Calculated results with some random noise added

β-Ga2O3 (space group C2/m), first-neighbour pair formed by a single O interstitial and the Ti-on-Ga substitution by approximate HSE06 → binding energy (positive if they attract) (Ti_Ga(+1) + O_i(0) → Ti_Ga–O_i(+1)) 0.32 eV
monoclinic HfO2 (space group P21/c), La at a Hf site beside C substituting for O by approximate HSE06 → binding energy (positive if they attract) (C_O(-2) + La_Hf(-1) → C_O–La_Hf(-3)) -1.06 eV
crystalline InGaZnO4, with Ga and Zn ordered in rows, Sn occupying one In site next to one F atom in an interstitial position by approximate HSE06 (remark: Sn_In–F_i(0) is lower with its parts further apart; Sn_In–F_i can rearrange into a lower defect; F_i can rearrange into a lower defect) → pair binding energy (Sn_In(+1) + F_i(-1) → Sn_In–F_i(0)) 0.03 eV
3C-SiC, Al on Si's site next to C on Si's site by approximate HSE06 → binding energy associated with Al_Si(-1) + C_Si(0) → Al_Si–C_Si(-1) -0.03 eV